Rough figures, taken from calculations and perturbed at random

Within approximate HSE, W on In's site next to interstitial H in InGaZnO4 in P2/m (an ordered alloy) (remark: W_In–H_i(+4) may not be converged; W_In(+3) may not be converged) is found to have a pair binding energy for p-type limit, E<sub>F</sub> = E<sub>v</sub> (isolated defects minus complex) of -0.56 eV.
A vacant P site complexed with a Si dopant on an In site in ZB InP was studied in approximate HSE, where its pair binding energy for Si<sub>In</sub><sup>•</sup> + Va<sub>P</sub><sup>••</sup> ⇌ (Si<sub>In</sub>-Va<sub>P</sub>)<sup>•••</sup> (isolated defects minus complex) equals -0.72 eV.
Within approximate HSE, a vacant Hf site complexed with a Nb dopant on a Hf site in monoclinic HfO<sub>2</sub> (remark: the host may rearrange around Nb_Hf–v_Hf(0); Nb_Hf–v_Hf can rearrange into a lower defect; the host may rearrange around v_Hf(0)) is found to have a pair binding energy for neutral pair from neutral constituents (isolated defects minus complex) of 2.51 eV.
Zr on Si's site next to interstitial Li in alpha-quartz SiO2 in P3221 was studied in approximate HSE (remark: the host may rearrange around Zr_Si–Li_i(-1); the host may rearrange around Li_i(-1)), where its pair binding energy for n-type limit, E<sub>F</sub> = E<sub>c</sub> (isolated defects minus complex) equals 0.97 eV.